| crystal | symmetry | functional | formation enthalpy [eV atom⁻¹] |
|---|---|---|---|
| Y₃SiMn₂In₃ | P6̄2m | ML-r2SCAN | -0.50 |